These calculated values have been blurred a little, so none is exact.

Using approximate r2SCAN meta-GGA, we find that the segregation energy (from the interior of Si0.5Ge0.5) for interstitial Li at the Si0.5Ge0.5/Ge(001) interface (0.78×10¹⁴ atoms/cm²) (remark: the alloy is an ordered stand-in) is about 0.06 eV.
With exchange and correlation described by approximate r2SCAN meta-GGA, the segregation energy (from the interior of Si) for Cu as an interstitial at the interface of Ge on Si(111) (1.95×10¹⁴ per cm²) (remark: another sort of site lies lower) is about 0.0 eV.
For the segregation energy (from the interior of Ge) of substitutional Ga on Ge or Si sites at the Si0.5Ge0.5/Ge(001) interface (0.78×10¹⁴ atoms/cm²) (remark: the alloy is an ordered stand-in), approximate r2SCAN meta-GGA yields about 0.1 eV.
The segregation energy (from the interior of Si) for As incorporated on Ge or Si sites at the boundary between the Si0.75Ge0.25 layer and the underlying Si(001) (0.84×10¹⁴ atoms/cm²) (remark: the alloy is an ordered stand-in), according to approximate r2SCAN meta-GGA, is about 0.0 eV.
Approximate r2SCAN meta-GGA puts the segregation energy (from the interior of Si) for Na as an interstitial at the interface of Ge on Si(110) (1.59×10¹⁴ per cm²) at about -0.34 eV.
Entry for H_i at the AlAs/GaAs(001) heterointerface (1.56×10¹⁴ atoms/cm²) (remark: a nearly equal site gives another shift): approximate r2SCAN meta-GGA segregation energy (from the interior of GaAs) = about -0.1 eV.
The approximate HSE06 hybrid DFT segregation energy (from the interior of GaSb) for Cu_i at the InAs/GaSb(001) heterointerface (1.33×10¹⁴ atoms/cm²) is about -0.1 eV.
In the case of Ga in place of Al or In at the interface of In0.5Al0.5As on InP(001) (1.43×10¹⁴ per cm²), the segregation energy (from the interior of InP) from approximate HSE06 hybrid DFT is -0.1 eV.
For Cu as an interstitial at the interface of AlAs on GaAs(001) (0.78×10¹⁴ per cm²), the segregation energy (from the interior of GaAs) at the approximate r2SCAN meta-GGA level of theory is about -0.08 eV.
This section concerns magnesium sitting on gallium or indium sites where the In0.25Ga0.75As layer meets the underlying GaAs(001) (1.56×10¹⁴ atoms/cm²), whose segregation energy (from the interior of In0.25Ga0.75As) in approximate HSE06 hybrid DFT is about 0.0 eV.
